- Li$_{4}$Zr$_{3}$S$_{8}$ (space group P4$_{1}$32, No. 213): ML-HSE06 ΔE$_{f}$ -1.69 eV per atom
- Hf$_{4}$Ag$_{3}$Au (space group P4mm, No. 99): ML-r2SCAN ΔE$_{f}$ -0.20 eV per atom